Neural-network predictions for known or invented materials (not calculations)

Calculations on Na$_{3}$Zr$_{3}$Zn$_{4}$Ag$_{3}$ intermetallic [No. 139] with ML-DFT (r2SCAN) yield a shear modulus μ of 19.9 GPa.

With ML-r²SCAN with HSE06 band edges, we obtain for NiSi2 on Ge(110) (remark: this method failed a lab check) an n-type SBH of 0.54 eV.

With ML-DFT (r2SCAN), we obtain for strontium magnesium phosphide (SrMg$_{2}$P$_{2}$) [No. 164] a bulk modulus B of 58 GPa.

Calculations on a (010) slab of niobium ruthenium phosphide (NbRu$_{3}$P$_{2}$) [No. 26] with ML-DFT (r2SCAN) yield an E$_{ads}$(S) from r2SCAN of -2.34 eV.

Calculations on the In$_{0.75}$Ga$_{0.25}$As$_{0.8125}$Sb$_{0.1875}$/Al$_{0.5}$In$_{0.5}$As heterojunction on InAs$_{0.625}$P$_{0.375}$(001) with ML-HSE06 with spin–orbit coupling (remark: this method failed a lab check) yield a valence-band offset (In$_{0.75}$Ga$_{0.25}$As$_{0.8125}$Sb$_{0.1875}$ minus In$_{0.5}$Al$_{0.5}$As) of 0.40 eV.

With ML-DFT (r2SCAN), we obtain for bismuth zinc oxide (Bi$_{2}$ZnO$_{4}$) [No. 130] an electronic dielectric constant of 5.09.

Calculations on the La/ZnO(0001) contact with ML-DFT (r2SCAN) yield an interfacial energy per unit area (γ$_{int}$) of -7.06 J m⁻².

Calculations on glassy Sb$_{0.33}$Se$_{0.42}$S$_{0.25}$ with ML-r²SCAN+rVV10 (remark: a learned potential made the glass) yield a volumetric mass density of 4.67 g/cm3.

Calculations on Sc5Sn3 on InGaAs2(001) with ML-DFT (r2SCAN) yield an interfacial energy per unit area (γ$_{int}$) of -0.84 J m⁻².

Calculations on the (103) surface of YTi2Si2 [I4/mmm] with an ML model of the study of adsorption in HSE06+D4 (starting from r²SCAN's structures) yield a hydrogen adsorption energy E$_{ads}$ at the HSE06-D4 level of -1.00 eV.

With ML-r²SCAN+rVV10 with HSE06 band edges, we obtain for Cd(0001) in contact with fluorite-type PbF$_{2}$(110) an n-type SBH of 2.05 eV.

With ML-DFT (r2SCAN), we obtain for ordered ScMg$_{0.5}$Hg$_{0.5}$ [No. 225] an E$_{f}$ of -0.29 eV atom⁻¹.